Rough figures, taken from calculations and perturbed at random

{"formula": "polar orthorhombic HfO2", "case": "F occupying one O site with substitutional Sr on the Hf site as its nearest neighbour", "xc": "approximate HSE06", "remark": "the host may rearrange around F_O–Sr_Hf(+1)", "+1/-1 ionization level above the VBM [eV]": 0.96}
{"formula": "rutile GeO2", "sg": "P42/mnm", "case": "first-neighbour pair formed by the F-on-O substitution and H at an interstitial site", "xc": "approximate HSE06", "binding energy (positive if they attract) (F_O(+1) + H_i(+1) → F_O–H_i(+2)) [eV]": -0.47}
{"formula": "HfSiO4", "sg": "I41/amd", "case": "F on O's site next to N on O's site", "xc": "approximate HSE06", "energy lowering upon pairing, F_O(+1) + N_O(-1) → F_O–N_O(0) [eV]": 0.81}
{"formula": "α-Al2O3", "case": "one Ga atom in place of a host Al atom and a single C atom replacing Al on neighbouring sites", "xc": "approximate HSE06", "remark": "C_Al–Ga_Al(-1) has rearranged away from the named sites", "transition level above valence band (+1/-1) [eV]": 4.91}
{"formula": "monoclinic ZrO2", "case": "aluminum on the zirconium site next to a fluorine interstitial", "xc": "approximate HSE06", "remark": "Al_Zr–F_i can rearrange into a lower defect; F_i can rearrange into a lower defect", "binding energy of the pair in charge state -2 [eV]": 0.14}
{"formula": "cuprite (Cu2O)", "case": "N_O-V_O complex", "xc": "approximate HSE06", "remark": "at or just beyond a band edge in HSE06", "energy of the +1/0 transition above the valence band top [eV]": -0.4}
{"formula": "β-Ga2O3", "case": "Ta atom at an interstitial site, q = +5", "xc": "approximate r2SCAN", "remark": "In r2SCAN a form with the displaced host atom further from the guest, or the host further rearranged, lies up to 0.3 eV below the lowest compact form; The r2SCAN search in 240 sites also met a path whose top is at only about 1.6 eV", "activation energy for migration (along [0 1 0]) [eV]": 2.32}
{"formula": "Hf0.5Zr0.5O2 in hafnia's polar orthorhombic form, with Hf and Zr in alternate (001) planes", "case": "N_O substitution next to Sr substituting for Hf", "xc": "approximate HSE06", "0/-1 charge-state transition energy above the VBM [eV]": 2.52}
{"formula": "BN", "sg": "F-43m", "case": "La migration by the interstitial mechanism, zinc-blende, charge +3", "xc": "approximate HSE06", "remark": "In r2SCAN a form with the displaced host atom further from the guest, or the host further rearranged, lies up to 1.0 eV below the lowest compact form", "diffusion barrier (in all three dimensions) [eV]": 4.16}
{"formula": "InGaAs2", "case": "+2 state of Te on the As site paired with a As vacancy, ordered zinc-blende", "xc": "approximate HSE06", "remark": "The guest and the vacancy have formal charges of one sign, so they may repel, and be kept together only by the definition; In r2SCAN, at the highest saddle, a mostly filled level lies 0.22 eV above the host's conduction edge, so with that method's gap the defect may not hold this charge there", "migration barrier (within the (0 0 1) plane) [eV]": 2.2}
{"formula": "wurtzite GaN", "sg": "P63mc", "case": "tin at a gallium site next to interstitial hydrogen", "xc": "approximate HSE06", "binding energy (positive if they attract) (Fermi level at the valence band's top) [eV]": -0.32}
{"formula": "zinc-blende InP", "case": "complex of O replacing a P atom and a vacant In site", "xc": "approximate HSE06", "remark": "O_P–v_In(+2) can rearrange into a lower defect; O_P–v_In can rearrange into a lower defect; the host may rearrange around O_P–v_In(+2); v_In(0) can rearrange into a lower defect; the host may rearrange around v_In(0); v_In can rearrange into a lower defect", "fixed-charge binding energy for O_P(+1) + v_In(0) + h⁺ → O_P–v_In(+2) [eV]": 1.03}